ML estimates for known or invented materials.

[ML-r²SCAN] NiGaGe in Fddd, Ga and Ge on each other's sites, charge: 0: energy to exchange two nearby atoms = 0.2 eV
[ML-r²SCAN] Sr3Ru in Pnma, Ru and Sr on each other's sites, charge: 0: energy to exchange two nearby atoms = 3.5 eV